Surrogate-model predictions

Task: estimate the ML-estimated r²SCAN+rVV10 result for I4/mmm MoSi2(101) on R-3m RbTbSe2(10-11) (remark: this method failed a lab check: work of separation).
Answer: W_sep 0.75 J m⁻²

Q: What does ML-estimated r²SCAN+rVV10 give for Pnma PdSi (111) on top of P4/mcc TaTe4 (100)?
A: The W_sep is 0.98 J m⁻².

Q: What does ML-estimated r²SCAN+rVV10 give for Im-3m W(110) on Cmcm Pd3Te2(010)?
A: The W_sep is 3.2 J m⁻².

Task: estimate the ML-estimated r²SCAN+rVV10 result for Fm-3m Rh (111) on top of Pm-3m SrTiO3 (100) (remark: this method failed a lab check: work of separation).
Answer: W_sep 1.72 J m⁻²

Q: What does ML-estimated r²SCAN+rVV10 give for I4/mmm TiH2 (101) on top of Cmcm VB (111)?
A: The W_sep is 3.18 J m⁻².

Task: estimate the ML-estimated r²SCAN+rVV10 result for Pbam Ru5Si3 (010) on top of I4_1/amd SrCu2O2 (100) (remark: this method failed a lab check: work of separation).
Answer: W_sep 1.89 J m⁻²

Task: estimate the ML-estimated r²SCAN+rVV10 result for Fd-3m CoCr2O4 (110) on top of F-43m GaAs (110).
Answer: W_sep 1.35 J m⁻²

Task: estimate the ML-estimated r²SCAN+rVV10 result for P6_3/mmc Ti2AlN (0001) on top of R-3m NaTmS2 (10-14) (remark: this method failed a lab check: work of separation).
Answer: W_sep 2.06 J m⁻²